| Formula | Symmetry | Functional | Remark | Result |
|---|---|---|---|---|
| Rb$_3$Ba$_4$Sn$_2$B$_9$O$_{21}$ | #5 | ML-hybrid DFT (HSE06) | - | high-frequency dielectric constant 2.82 |
| a-Ti$_{0.56}$B$_{0.25}$Si$_{0.19}$O$_{1.875}$ | - | ML-r2SCAN+rVV10 | a learned potential made the glass | gravimetric density 3.04 g/cm^3 |